Read every value below as a machine-learned estimate of what the stated method would give, not as a calculation or measurement. Some random noise has been added.

For the dopant segregation energy (positive if the dopant prefers the semiconductor interior to every interface site) for a single oxygen interstitial at the boundary between Si(001) and a film of Sn (remark: an idealized interface), the surrogate r2SCAN value is -0.2 eV.
Surrogate r2SCAN predicts the segregation energy for interstitial oxygen at the Zr5Ge3/Ge(111) interface (remark: an idealized interface) to be about -1.5 eV.
For a single manganese interstitial at the V3Si/Si(110) interface (remark: an idealized interface), the surrogate r2SCAN segregation energy (negative when the best interface site is more stable than a site inside the semiconductor) is -2.74 eV.
For the Na_i defect at the interface between Ta0.7La0.3O2.2 and Si(001) (remark: an idealized interface; a learned potential made the glass), we find the surrogate r2SCAN segregation energy (best interface site versus semiconductor bulk, negative values favour pile-up) to be about -3.7 eV.
If you need the interfacial segregation energy for an interstitial gold atom at the buried interface of SnO2-covered Si(001) (remark: an idealized interface; a learned potential made the glass), surrogate r2SCAN gives about -1.5 eV.
The surrogate r2SCAN result for the segregation energy (best interface site versus semiconductor bulk, negative values favour pile-up) of interstitial boron at the junction of Hf5Ge3 and Si(001) (remark: an idealized interface) is -2.9 eV.
With exchange and correlation described by surrogate r2SCAN, the segregation energy (energy change on moving the dopant from inside the semiconductor to its most stable interface site) for one platinum atom in an interstitial position at an interface site in the V3Ir (relaxed from COD 1523683)/Ge(001) stack (remark: an idealized interface) is -2.8 eV.
Note on the TiSb/SiGe(001) heterointerface hosting one tin atom in place of a host Si atom (remark: an idealized interface): dopant segregation energy (positive if the dopant prefers the semiconductor interior to every interface site) with surrogate r2SCAN is about -0.8 eV.
For one carbon atom in an interstitial position at the buried interface of Ir (fcc)-covered Si(001) (remark: an idealized interface), we find the surrogate r2SCAN segregation energy (energy change on moving the dopant from inside the semiconductor to its most stable interface site) to be -2.39 eV.
Next is the Ca (fcc)/Si(001) heterointerface hosting carbon at an interstitial site (remark: an idealized interface), where surrogate r2SCAN puts the minimum segregation energy (interface minus semiconductor interior, at the most favourable site) at -2.5 eV.
Using surrogate r2SCAN, we find that the segregation energy per dopant atom for a single aluminum atom replacing Si at the Si(001) face beneath a layer of Al0.6Ti0.4O1.7 (remark: an idealized interface; a learned potential made the glass) is -1.1 eV.
At the surrogate r2SCAN level, the best-site segregation energy for beryllium on the Si sublattice at the interface of Mo3Ge on Si(001) (remark: an idealized interface) is -1.7 eV.
The surrogate r2SCAN value of the dopant segregation energy (best interface site relative to the semiconductor interior, negative if the interface is preferred) for aluminum substituting for Si at the boundary between Si(110) and a film of CaSi (CrB type) (remark: an idealized interface) is -0.4 eV.
The entry for one magnesium atom in place of a host Si atom at the plane of contact between Zn (hcp) and Si(110) (remark: an idealized interface) records the surrogate r2SCAN interfacial dopant segregation energy as -2.7 eV.
